Machine-learning estimates, not calculations

According to estimated r2SCAN+rVV10, Zr(0001) on TiO2-ended BaTiO3(001) (cubic perovskite structure) (remark: this method failed a lab check: a work of adhesion's change between two substrates) has a W<sub>sep</sub> of 3.29 J/m^2.

According to estimated r2SCAN+rVV10, Pm-3m ThRh3(110) on I4/mcm Mo5Si3(110) has a W<sub>sep</sub> of 4.86 J/m^2.